Properties predicted by machine learning for possibly hypothetical materials (not first-principles results)

| Crystal | Method | Remark | Work of separation [J/m²] |
|---|---|---|---|
| Mo(110)/NiGe(210) interface | ML-r2SCAN+rVV10 | this method failed a lab check | 3.52 |
| Ag(111) on Mo-ended Mo3Si(001) (A15 structure) | ML-r2SCAN+rVV10 | this method failed a lab check | 2.48 |
| CoAl(110)/YAlO3(010) interface | ML-r2SCAN+rVV10 | this method failed a lab check | 2.16 |
| Ga(010)/CaO(001) interface | ML-r2SCAN+rVV10 | this method failed a lab check | 0.66 |